The following values are all machine-learning estimates of the named functional's results, rather than calculations or measurements. Some random noise has been added.

Result for an overlayer of Ag(111) on Ta3N5(011) (pseudobrookite structure) with 1.2e15 H atoms per square centimetre at the buried interface (remark: not checked against measurements), surrogate r2SCAN level, impurity-modified work of separation: 0.05 J/m2.
[surrogate r2SCAN] The segregation energy for Ga occupying one Ge site located at the Ge(001)/amorphous SiO2 boundary (remark: an idealized interface; a learned potential made the glass) is -0.6 eV.
Using surrogate r2SCAN, we find that the segregation energy per dopant atom for Pt at an interstitial site at an interface site in the Nb5Si3 (relaxed from COD 1528784)/Ge(111) stack (remark: an idealized interface) is about -2.5 eV.
Note on the first-neighbour pair formed by the Si_S substitutional defect and As on the S sublattice in bulk 2H-WS2: binding energy (cost of moving the two defects far apart, all species neutral) with surrogate HSE06 is about 0.4 eV.
In the case of the Mo-on-Ce substitution and an interstitial Cl atom on neighbouring sites in CeO2 (remark: all defects neutral), the defect-pair binding energy from surrogate HSE06 is 0.86 eV.
The value we adopt for the surrogate HSE06 pair binding energy (energy of the isolated neutral defects minus that of the neutral pair) of a substitutional Bi atom with one Na atom in an interstitial position as its nearest neighbour in Si is 0.43 eV.
When rock salt-type TiN(001) covered first with 0.13 ML of C and then with Rh(111) (remark: this method has passed no lab check, and failed one on pairs that react) is treated with surrogate r2SCAN+rVV10, the relaxed film-substrate work of separation is about 2.7 J/m².
In the case of one Mo atom in place of a host Si atom with Na on a host lattice site as its nearest neighbour in Si (Fd-3m), the complex binding energy (sum of the two neutral formation energies minus that of the neutral pair) from surrogate HSE06 is 1.6 eV.
Our surrogate HSE06 estimate of the pair binding strength (energy by which the neutral pair lies below its separate neutral constituents) for an interstitial Sc atom adjacent to interstitial Pt in ZrSiO4 is 1.44 eV.
In the case of Te at a site normally held by Si sitting between the LuSi (CrB type) film and the SiGe(001) surface (remark: an idealized interface), the interfacial segregation energy (energy at the preferred interface site, taking the semiconductor interior as zero) from surrogate r2SCAN is -0.8 eV.
The relaxed work of separation (impurity left on the energetically preferred surface) for an interface holding B at a coverage of 0.83 ML between Ag(111) and YF3(001) (β-YF3 structure) (remark: not checked against measurements), according to surrogate r2SCAN, is about 0.2 J/m².
Note on rhombohedral trifluoride-type AlF3(01-12) covered first with S at 4.2 atoms per nm² and then with Cu(111) (remark: this method failed a lab check: a work of adhesion's change between two substrates): separation energy per unit area (after relaxation, impurity kept on the side that minimizes the energy) with surrogate r2SCAN+rVV10 is 0.6 J/m².
Result for amorphous HfO2 on Si3Ge(001) with a single Se atom replacing Si at the interface (remark: an idealized interface; a learned potential made the glass), surrogate r2SCAN level, interfacial segregation energy (energy at the preferred interface site, taking the semiconductor interior as zero): -0.9 eV.
For substitutional P placed at the EuSi2-on-Si(110) interface (remark: an idealized interface), the surrogate r2SCAN interface segregation energy (referenced to the dopant inside the semiconductor, negative if the best interface site attracts it) is -1.61 eV.
Note on the nearest-neighbour pair of a single O vacancy and Sr at a site normally held by In in In2O3: pair binding strength (energy by which the neutral pair lies below its separate neutral constituents) with surrogate HSE06 is 3.2 eV.
Note that the surrogate r2SCAN segregation energy per atom (most stable interface position minus a position inside the semiconductor) for an interface between HfC and Ge(111) containing one Bi atom in place of a host Ge atom (remark: an idealized interface) is -1.58 eV.
